Tb3S2Cl5 (No. 62) / ML-r2SCAN meta-GGA / elastic constant C11: 83 GPa
K4BaV6O18 (No. 161) / ML-r2SCAN meta-GGA / elastic constant C11: 55 GPa
AcTl3 (Pm-3m) / ML-r2SCAN meta-GGA / elastic constant C11: 66 GPa
La6Co3Si2Sn4 (C2/m) / ML-r2SCAN meta-GGA / elastic constant C11: 107 GPa
CaPd2Zn3 (No. 194) / ML-r2SCAN meta-GGA / elastic constant C11: 132 GPa
Ba2Ca2V11In2Fe2 (P1) / ML-r2SCAN+U / elastic constant C11: 96 GPa
CuZn3Al12 (No. 123) / ML-r2SCAN meta-GGA / elastic constant C11: 144 GPa
FrIn5S8 (No. 12) / ML-r2SCAN meta-GGA / elastic constant C11: 75 GPa